Ge0.1875Si0.8125/Sn0.125Si0.875 on Si0.875Ge0.125(001) by ML-HSE06 + spin-orbit coupling (remark: this method failed a lab check) → VBO (Si0.8125Ge0.1875 − Si0.875Sn0.125) -0.3 eV
Ga0.75Al0.25As/Ga0.0625Al0.9375P on GaAs(001) by ML-HSE06 + spin-orbit coupling (remark: this method failed a lab check) → VBO (Al0.25Ga0.75As − Al0.9375Ga0.0625P) 0.7 eV
Ga0.0625Al0.9375As/Ga0.625In0.375As on GaAs(001) by ML-HSE06 + spin-orbit coupling (remark: this method failed a lab check) → VBO (Al0.9375Ga0.0625As − In0.375Ga0.625As) -0.7 eV
Ga0.125Al0.875N/Ga0.9375In0.0625N on GaN(10−10) by ML-HSE06 + spin-orbit coupling (remark: this method failed a lab check) → VBO (Al0.875Ga0.125N − In0.0625Ga0.9375N) -0.6 eV
InAs/In0.25Al0.75As0.1875Sb0.8125 on InP(001) by ML-HSE06 + spin-orbit coupling (remark: this method failed a lab check) → VBO (InAs − In0.25Al0.75As0.1875Sb0.8125) -0.4 eV
In0.6875Al0.3125As0.875Sb0.125/In0.25Al0.75Sb on AlSb(110) by ML-HSE06 + spin-orbit coupling (remark: this method failed a lab check) → VBO (In0.6875Al0.3125As0.875Sb0.125 − In0.25Al0.75Sb) -0.3 eV
Ga0.8125In0.1875As/ZnSe on InP(001) by ML-HSE06 + spin-orbit coupling (remark: this method failed a lab check) → VBO (In0.1875Ga0.8125As − ZnSe) 0.8 eV
Al0.0625Ga0.9375As0.5P0.5/Ge0.21875Si0.78125 on In0.25Al0.75P(001) by ML-HSE06 + spin-orbit coupling (remark: this method failed a lab check) → VBO (Al0.0625Ga0.9375As0.5P0.5 − Si0.78125Ge0.21875) -0.2 eV
Al0.9375In0.0625N/Ga0.9375In0.0625N on GaN(10−10) by ML-HSE06 + spin-orbit coupling (remark: this method failed a lab check) → VBO (In0.0625Al0.9375N − In0.0625Ga0.9375N) -0.6 eV
Ga0.3125Al0.6875Sb/Ga0.75In0.25Sb on AlAs0.25Sb0.75(001) by ML-HSE06 + spin-orbit coupling (remark: this method failed a lab check) → VBO (Al0.6875Ga0.3125Sb − In0.25Ga0.75Sb) -0.4 eV
In0.625Al0.375As0.75P0.25/In0.75Al0.125Ga0.125As0.875P0.125 on GaSb(001) by ML-HSE06 + spin-orbit coupling (remark: this method failed a lab check) → VBO (In0.625Al0.375As0.75P0.25 − In0.75Al0.125Ga0.125As0.875P0.125) -0.1 eV
MgS/GaSb0.5P0.5 on GaAs(001) by ML-HSE06 + spin-orbit coupling (remark: this method failed a lab check) → VBO (MgS − GaP0.5Sb0.5) -2.5 eV
Mg0.75Zn0.25S/Sn0.09375Ge0.90625 on Zn0.6875Cd0.3125S(001) by ML-HSE06 + spin-orbit coupling (remark: this method failed a lab check) → VBO (Zn0.25Mg0.75S − Ge0.90625Sn0.09375) -2.5 eV
In0.1875Al0.5Ga0.3125P/In0.1875Al0.6875Ga0.125P on GaAs(001) by ML-HSE06 + spin-orbit coupling (remark: this method failed a lab check) → VBO (In0.1875Al0.5Ga0.3125P − In0.1875Al0.6875Ga0.125P) 0.1 eV
GaSb/AlSb0.125As0.875 on GaAs(001) by ML-HSE06 + spin-orbit coupling (remark: this method failed a lab check) → VBO (GaSb − AlAs0.875Sb0.125) 1.5 eV
Zn0.8125Hg0.1875Se/Al0.375In0.625As on GaAs(001) by ML-HSE06 + spin-orbit coupling (remark: this method failed a lab check) → VBO (Hg0.1875Zn0.8125Se − In0.625Al0.375As) -0.6 eV